ML estimates for materials that may not exist (not calculations).

[ML-DFT-r2SCAN] SrTiTeS6 [C2/m] (remark: without LO-TO splitting): highest-frequency Γ mode without LO–TO splitting = 391 1/cm
[ML-DFT-r2SCAN] CaBi2SiO6 [Cc] (remark: without LO-TO splitting): highest-frequency Γ mode without LO–TO splitting = 931 1/cm
[ML-r²SCAN+rVV10] RbAg3Br4 [I-42m] (remark: without LO-TO splitting): highest-frequency Γ mode without LO–TO splitting = 158 1/cm
[ML-r²SCANh] Ba(ClO3)2 [Fdd2] (remark: without LO-TO splitting): highest-frequency Γ mode without LO–TO splitting = 1069 1/cm
[ML-DFT-r2SCAN] Ba14Ca4TeO20 [I4/m] (remark: without LO-TO splitting): highest-frequency Γ mode without LO–TO splitting = 510 1/cm
[ML-r²SCAN+rVV10] SrIn2Se4 [Cccm] (remark: without LO-TO splitting): highest-frequency Γ mode without LO–TO splitting = 246 1/cm
[ML-r²SCAN+U] Ni2CeF8 [C2/m] (remark: without LO-TO splitting): highest-frequency Γ mode without LO–TO splitting = 534 1/cm
[ML-r²SCAN+rVV10] Sr2BiFeS5 [Pnma] (remark: without LO-TO splitting): highest-frequency Γ mode without LO–TO splitting = 387 1/cm
[ML-DFT-r2SCAN] K2C3O3N3Rb [Cmcm] (remark: without LO-TO splitting): highest-frequency Γ mode without LO–TO splitting = 1932 1/cm
[ML-DFT-r2SCAN] Rb4MgAuIn2 [C2/m] (remark: without LO-TO splitting): highest-frequency Γ mode without LO–TO splitting = 227 1/cm
[ML-DFT-r2SCAN] Ir2B25 [P-4n2] (remark: without LO-TO splitting): highest-frequency Γ mode without LO–TO splitting = 1123 1/cm
[ML-r²SCAN+rVV10] Rb3Tb2Br9 [R-3c] (remark: without LO-TO splitting): highest-frequency Γ mode without LO–TO splitting = 201 1/cm